Formula	Space group	Theory	E_vac − E_F [eV]
(310)-oriented cubic Tl12As surface	Im-3	ML-DFT-r2SCAN	3.57